Surrogate-model predictions for known or invented materials (not simulated directly):

Crystal  Symmetry  System  Method  Remark  Result
NiC2O4  P21/c  (110) surface  ML-r2SCAN  -  specific surface energy 0.4 J m-2
Mg<sub>2</sub>PN<sub>3</sub>  I4/m  -  ML-r2SCAN  without LO-TO splitting  highest phonon wavenumber at q = 0 (without LO–TO splitting) 1074 1/cm